| compound | symmetry | case | theory | remark | result |
|---|---|---|---|---|---|
| trigonal Al$_7$Cu$_{14}$Nb$_5$Ti$_{21}$W$_4$ | P3m1 | - | ML-r2SCAN meta-GGA | - | modulus of rigidity 71 GPa |
| Ni$_3$Ge(100) with a Na(110) overlayer | - | - | ML-r2SCAN+rVV10 | this method failed a lab check | separation work 1.70 J/m2 |
| crystalline Pt3Mo on amorphous HfO2 with 4.5 O/nm² between them | - | - | ML-r2SCAN meta-GGA | a learned potential made the glass; this method failed a lab check | WF_eff 5.44 eV |
| cubic Al$_2$Mg$_3$O$_{12}$Si$_3$ | Ia$\bar{3}$d | Li on the Mg site | ML-DD-RSH-CAM | further charges may be stable | (0/1-) level relative to the valence band maximum 2.38 eV |